# Approximate values from a learned model for materials that may not exist (not simulated directly)

- monolayer ZrS₂ on an Ir(100) electrode: ML-r2SCAN+rVV10 with HSE06 band edges (remark: this method failed a lab check) electron barrier 0.75 eV
- ordered BaTe₀.₂₅Se₀.₇₅ (space group I4/mmm), Ba monovacancy, in the growth regime where the defect forms most readily: ML-r2SCAN+rVV10 with HSE06 band edges (remark: further charges may be stable) formation energy with Fermi level in mid gap 1.39 eV
- CaB₂O₄(110) (space group P2₁/c): ML-r²SCAN surface energy 0.92 J/m2
- fcc Al, isolated Sn solute atom: ML-r²SCAN heat of solution from its element 1.14 eV
- spinel Co₂MnS₄(100), from the bulk band edges: ML-HSE ionization energy 6.42 eV
- amorphous Y52Si36La12 oxide: an ML model of a learned potential density 4.48 g/cm³
- Sc₂Cd₃Sn₃ (space group P6₃/mcm): ML-r²SCAN estimated band gap 0.00 eV
- W3Ir on amorphous HfSiO4: ML-r²SCAN (remark: a learned potential made the glass) unrelaxed work of separation 1.79 J/m²